Machine-learning estimates, not calculations

Compound & Theory & Remark & Result \\
\hline
RbNdO$_{2}$(0001) grown on cubic ZnS(111)B & ML-r²SCAN+rVV10 & - & separation work 0.66 J m-2 \\
ScRh$_{3}$(110) grown on PtCoO$_{2}$(0001) & ML-r²SCAN+rVV10 & - & separation work 5.2 J m-2 \\
NbIr(110) grown on VB$_{2}$(10-11) & ML-r²SCAN+rVV10 & - & separation work 4.61 J m-2 \\
Pnma Pt2Ge3(001) on I4/m Ga2Te5(100) & ML-r²SCAN+rVV10 & this method failed a lab check: work of separation & separation work 0.71 J m-2 \\
ThTe(110) grown on NaI(100) & ML-r²SCAN+rVV10 & this method failed a lab check: work of separation & separation work 0.4 J m-2 \\
Na(110) on β-gallia-structured Al$_{2}$O$_{3}$(100) & ML-r²SCAN+rVV10 & this method failed a lab check: a work of adhesion's change between two substrates & ideal work of separation (W$_{sep}$) 0.42 J m-2 \\
AuZn(100) grown on Pd$_{13}$Te$_{3}$(100) & ML-r²SCAN+rVV10 & - & separation work 3.63 J m-2 \\
Sr$_{3}$SiO(100) grown on ferroelectric orthorhombic HfO$_{2}$(110) & ML-r²SCAN+rVV10 & - & separation work 1.69 J m-2 \\
Ni(111) on B-terminated ReB$_{2}$(0001) & ML-r²SCAN+rVV10 & this method has passed no lab check, and failed one on pairs that react & ideal work of separation (W$_{sep}$) 4.19 J m-2 \\
NiB(010) grown on RuSb$_{2}$(110) & ML-r²SCAN+rVV10 & this method failed a lab check: work of separation & separation work 1.5 J m-2 \\
Ti$_{3}$AlN(110) grown on hexagonal Co(0001) & ML-r²SCAN+rVV10 & - & separation work 4.36 J m-2 \\
Imma BaAg2(112) on Cmcm FeAl6(100) & ML-r²SCAN+rVV10 & - & separation work 1.74 J m-2 \\
Y$_{2}$C$_{3}$(110) grown on LaSF(001) & ML-r²SCAN+rVV10 & this method failed a lab check: work of separation & separation work 1.43 J m-2 \\
LaZn(110) grown on W$_{2}$C(010) & ML-r²SCAN+rVV10 & - & separation work 3.64 J m-2 \\
YMg(100) grown on KPrO$_{2}$(0001) & ML-r²SCAN+rVV10 & this method failed a lab check: work of separation & separation work 0.28 J m-2 \\
BaPd(010) grown on ScAs(100) & ML-r²SCAN+rVV10 & - & separation work 0.83 J m-2 \\
PdSe$_{2}$(001) grown on CuBr(110) & ML-r²SCAN+rVV10 & - & separation work 0.26 J m-2 \\
Li(100) grown on Nb$_{3}$Ge(110) & ML-r²SCAN+rVV10 & - & separation work 2.06 J m-2 \\
Pnma YF3(101) on R-3 YI3(0001) & ML-r²SCAN+rVV10 & - & separation work 0.19 J m-2 \\
Co$_{2}$FeSi(110) grown on Li$_{2}$PdO$_{2}$(001) & ML-r²SCAN+rVV10 & this method failed a lab check: work of separation & separation work 1.13 J m-2 \\
P63/mmc Mg(10-11) on C2/m CuAl(10-1) & ML-r²SCAN+rVV10 & - & separation work 1.88 J m-2 \\
V(110) on In2O3(0001) (corundum structure) & ML-r²SCAN+rVV10 & this method failed a lab check: a work of adhesion's change between two substrates & ideal work of separation (W$_{sep}$) 4.58 J m-2 \\
P-62m Pd2Ge(10-10) on P4/mmm BaNb7O9(001) & ML-r²SCAN+rVV10 & - & separation work 1.4 J m-2 \\
Pm-3m HoRh(111) on Fm-3m Rb2S(111) & ML-r²SCAN+rVV10 & this method failed a lab check: work of separation & separation work 0.88 J m-2 \\